ReRuSr [P4mm, tetragonal]
functional: ML-DFT-PBEsol
G: 29.5 GPa